# Neural-network predictions for possibly hypothetical materials

CuZn(110)/N-terminated ε-Fe2N-structured ditantalum nitride ($\bar{1}$2$\bar{1}$1) was studied in ML-r2SCAN+rVV10 (remark: this method failed a lab check), where its work of separation (WoS) equals 2.7 J m-2. Within an ML model of a dielectric-dependent hybrid with spin–orbit coupling, the β-Al$_{0.25}$Ga$_{1.75}$O$_{3}$/β-Al$_{1.5}$Y$_{0.5}$O$_{3}$ interface, strained to β-Ga$_{2}$O$_{3}$ (001) (remark: this method failed a lab check) is found to have a conduction-band edge of β-Al$_{1.5}$Y$_{0.5}$O$_{3}$ above that of β-Al$_{0.25}$Ga$_{1.75}$O$_{3}$ of 1.6 eV. BaAs$_{2}$Se$_{3}$S$_{2}$ (P2$_{1}$/m) was studied in ML-r2SCAN+rVV10, where its orientation-averaged linear expansion coefficient α(300 K) equals 18 10⁻⁶/K. Nb$_{3}$Te$_{4}$(11$\bar{2}$0) (P6$_{3}$/m) on top of RbPrSe$_{2}$(0001) (R$\bar{3}$m) was studied in ML-r2SCAN+rVV10 (remark: this method failed a lab check), where its work of interfacial separation equals 0.3 J m-2. An oxygen self-interstitial (O$_{i}$) in Ra$_{3}$Ti$_{2}$O$_{7}$ (Fmm2) was studied in ML-DD-RSH-CAM (remark: further charges may be stable), where its E(+/0) - E$_{VBM}$ equals 1.6 eV. Fr$_{2}$SCl$_{6}$ (Fm$\bar{3}$m) was studied in ML-r2SCAN+rVV10, where its effective mass of electrons equals 0.7 m0. Within ML-DFT-HSE06, a silver-site vacancy (VAg) in Ag$_{2}$SnTeO$_{2}$ (Cmc2$_{1}$) (remark: further charges may be stable) is found to have an E(0/−) - E$_{VBM}$ of 0.2 eV. Within ML-HSE06+D3, TeS2 (R-3m) (remark: without LO-TO splitting) is found to have a maximum zone-center phonon frequency (no LO-TO splitting) of 320 cm^-1. A substitutional antimony impurity at the tin site (SbSn) in tin disulfide (SnS$_{2}$) (P6$_{3}$mc) was studied in ML-r2SCAN+rVV10 with HSE06 band edges (remark: further charges may be stable), where its E(+/0) - E$_{VBM}$ equals 1.4 eV. La$_{9}$Y$_{5}$Al$_{6}$In$_{4}$RhAu (P4/mmm) was studied in ML-DFT-r2SCAN, where its Drude plasma frequency equals 2.1 eV. Within ML-r2SCAN with hybrid band edges, amorphous Ba0.8Al0.2O1.1 on GaN (remark: a learned potential made the glass; this method failed a lab check) is found to have an electron injection barrier of 1.2 eV. Selenium on the zinc site (SeZn) in CdZnSe$_{2}$ (Cm) (at the chemical potential limit most favorable to the defect) was studied in ML-r2SCAN+rVV10 with HSE06 band edges (remark: further charges may be stable), where its ΔH$_{f}$ (E$_{F}$ = E$_{VBM}$ + E$_{g}$/2) equals 1.6 eV.